## amorphous Ca2Y2O5/Si insulator-semiconductor interface
ML-r²SCAN with hybrid band edges results
remark: a learned potential made the glass; this method failed a lab check
electron barrier: 1.41 eV

## ordered Ga0.25Al0.75P (P-43m), Al hopping between interstitial positions, ion charge: 3, path: the easiest
ML-HSE06 on a learned potential's paths results
migration barrier: 1.45 eV

## Mg4CoO5 (I-42m)
ML-r²SCAN+U results
shear modulus: 106 GPa

## Cu in Au at 750 K
ML-r²SCAN results
free energy of segregation to grain boundaries: -0.16 eV

## ScZrC (31-1) (C2/m)
ML-GGA-PBEsol results
surface energy: 1.58 J/m²

## NaZnBi6 (R-3)
ML-r²SCAN+rVV10 results
mean linear thermal expansion at 300 K: 20.3 ppm/K

## Ca8Zn6Cu3Au13 (11-22) (P-6c2)
ML-r²SCAN results
adsorption energy of CH3 by r2SCAN: 0.45 eV

## YIr2Sn2 (001) (P4/nmm)
ML-r²SCAN results
work function: 3.85 eV

## CsNiAs (103) (P4/nmm)
ML-r²SCAN+rVV10 results
work function: 2.48 eV

## InP(110)/Cr2O3(01-12) stack
ML-r²SCAN+rVV10 with HSE06 band edges results
valence offset (film less substrate): 1.65 eV

## PtAuZn (Amm2), V_Zn^0 defect, Zn-rich chemical potentials
ML-r²SCAN results
defect formation energy: 1.58 eV

## LuHf5NiBi6IrRh4 (C2/m)
ML-r²SCAN results
static permittivity: 28.4

## MnIn2TeO8 (Cmmm)
ML-r²SCAN+U and HSE06 results
static permittivity: 14.3

## Nb3Pt(100)/PbBr2(001) stack
ML-r²SCAN+rVV10 with HSE06 band edges results
remark: this method failed a lab check
electron barrier: 0.72 eV

## amorphous Ge37Te19Se24S20
ML-r²SCAN with HSE06's shift results
remark: a learned potential made the glass; this method failed a lab check
predicted Tauc gap: 1.01 eV

## Li2Ca2FeSn2Te6 (R-3m)
ML-HSE results
predicted band gap: 0.98 eV